| Crystal | Space group | Theory | Plasmonic FOM (−Re ε/Im ε) at 633 nm |
|---|---|---|---|
| LaVPtCu2 | Cmm2 | ML-DFT-r2SCAN | 0.12 |
| Sr10Al9ZnNi6 | P4/mmm | ML-DFT-r2SCAN | 0.24 |
| tantalum magnesium selenide (TaMgSe4) | P4/mmm, #123 | ML-DFT-r2SCAN | 0.06 |
| palladium antimonide (Pd2Sb5) | C2/c, #15 | ML-DFT-r2SCAN | 0.13 |